Compound; Functional; Remark; Result
monoclinic V₂O₅(001) with a cubic ZnAl₂S₄(110) overlayer; ML-r2SCAN+rVV10 with HSE06 band edges; -; Ev(ZnAl₂S₄) - Ev(V₂O₅) 2.00 eV
cubic InAs(110) with a monoclinic PaOBr₃(001) overlayer; ML-r2SCAN+rVV10 with HSE06 band edges; -; Ev(PaOBr₃) - Ev(InAs) -2.20 eV
tetragonal InGaP₂(100) [zincblende (110)] with a monoclinic MgWO₄(110) overlayer; ML-r2SCAN+rVV10 with HSE06 band edges; -; Ev(MgWO₄) - Ev(InGaP₂) -3.46 eV
rhombohedral CaPdF₆(112̄0) with a cubic LiI(100) overlayer; ML-r2SCAN+rVV10 with HSE06 band edges; -; Ev(LiI) - Ev(CaPdF₆) 3.27 eV
cubic AlP(111)B with a rhombohedral Sb₂Te₃(0001) overlayer, lattice match 3; ML-r2SCAN+rVV10 with HSE06 band edges; -; Ev(Sb₂Te₃) - Ev(AlP) 0.30 eV
rhombohedral KErS₂(101̄4) with a monoclinic ZrSe₃(001) overlayer; ML-r2SCAN+rVV10 with HSE06 band edges; 4f levels left out; Ev(ZrSe₃) - Ev(KErS₂) -0.26 eV
TiO₂(110) (P4₂/mnm) with a cubic LiCl(100) overlayer; ML-r2SCAN+rVV10 with HSE06 band edges; -; Ev(LiCl) - Ev(TiO₂) 0.07 eV
monoclinic BiVO₄(010) with an orthorhombic AlGaN₂(100) [wurtzite (11-20)] overlayer, lattice match 2; ML-r2SCAN+rVV10 with HSE06 band edges; -; Ev(AlGaN₂) - Ev(BiVO₄) 0.26 eV
cubic Ag₂O(110) with a cubic Mg₂Ge(110) overlayer; ML-r2SCAN+rVV10 with HSE06 band edges; -; Ev(Mg₂Ge) - Ev(Ag₂O) 1.18 eV
hexagonal LiNbO₂(0001) with a trigonal La₂O₃(0001) overlayer; ML-r2SCAN+rVV10 with HSE06 band edges; -; Ev(La₂O₃) - Ev(LiNbO₂) -3.83 eV
orthorhombic ZnSiN₂(100) with a rhombohedral La₄Ti₃O₁₂(011̄2) overlayer; ML-r2SCAN+rVV10 with HSE06 band edges; -; Ev(La₄Ti₃O₁₂) - Ev(ZnSiN₂) -1.08 eV
CdMgTe₂(100) (P4̄m2) [zincblende (110)] with a cubic BaF₂(111) overlayer; ML-r2SCAN+rVV10 with HSE06 band edges; -; Ev(BaF₂) - Ev(CdMgTe₂) -4.55 eV